All values below are estimates from a machine-learned model of what the named method would give, not calculations or measurements. Some random noise has been added.

Method: ML-predicted DFT-r2SCAN; property: minimum segregation energy (interface minus semiconductor interior, at the most favourable site); structure: the Ag interstitial where Y meets Si (111) (remark: an idealized interface); value: -3.1 eV.
For substitutional Al on the Si site at the plane of contact between Zr5Pb3 (relaxed from COD 1522609) and Si (001) (remark: an idealized interface), the segregation energy (final minus initial energy as the dopant leaves the semiconductor interior for the best interface site) at the ML-predicted DFT-r2SCAN level of theory is -1.0 eV.
Going by ML-predicted DFT-HSE06, the binding energy (positive if they attract) (between neutral defects) for a vacancy of O next to Ru on Ge's site in rutile GeO2 (P42/mnm) should be 1.8 eV.
With the ML-predicted DFT-HSE06 functional, the incremental interstitial binding energy for the complex formed when interstitial Sc joins a single C4V defect in diamond cubic Si (Fd-3m, No. 227) (remark: all defects neutral) works out to 5.57 eV.
For B on Si's site next to S on Si's site in zinc-blende SiGe (F-43m, an ordered alloy), we find the ML-predicted DFT-HSE06 binding energy (positive if they attract) (between neutral defects) to be 1.5 eV.
Our ML-predicted DFT-r2SCAN estimate of the impurity-modified work of separation for the Re (0001)/Pb-terminated PbTiO3 (100) (tetragonal perovskite structure) stack with 0.90 ML of Al between the layers (remark: not checked against measurements) is about 1.1 J/m².
In ML-predicted DFT-r2SCAN, the interfacial segregation energy associated with the Al-on-Ge substitution at the junction of La5Si3 and Ge (001) (remark: an idealized interface) is -0.38 eV.
Q: What is the ML-predicted DFT-HSE06 binding energy of the complex (neutral pair from neutral constituents, energy released on pairing) for Al on Ti's site next to Si on O's site in rutile TiO2 (P42/mnm)? A: 0.9 eV.
In the ML-predicted DFT-HSE06 description of the Re_Si–Mn_Si pair in diamond cubic Si (Fd-3m, No. 227), the binding energy (positive if they attract) (between neutral defects) is 1.60 eV.
The entry for one N atom in an interstitial position at the LaGe (relaxed from COD 7222537)/Si (111) interface (remark: an idealized interface) records the ML-predicted DFT-r2SCAN interface segregation energy as -2.2 eV.
We consider the Co (0001)-on-In2O3 (11-20) (corundum structure) interface carrying 2.9e14 atoms/cm² of O (remark: this method failed a lab check: a work of adhesion's change between two substrates), for which the ML-predicted r2SCAN+rVV10 relaxed adhesion energy (work per area to split the interface, minimized over which surface keeps the impurity) is 1.75 J/m².
Property: minimum segregation energy (interface minus semiconductor interior, at the most favourable site); system: a substitutional Zn atom at the Cr3Si (A15)/Si (110) interface (remark: an idealized interface); ML-predicted DFT-r2SCAN value: -2.17 eV.
For interstitial Li attached to the vacancy-dopant cluster Zn3V in diamond-cubic germanium (Fd-3m), the interstitial binding energy (relative to the existing neutral cluster and a distant neutral interstitial, positive if bound) expected from ML-predicted DFT-HSE06 is 1.1 eV.
With ML-predicted DFT-r2SCAN, the interfacial segregation energy (energy at the preferred interface site, taking the semiconductor interior as zero) for an extra Zr atom between lattice sites at the Eu (bcc)/Si (001) interface (remark: an idealized interface) is -3.3 eV.
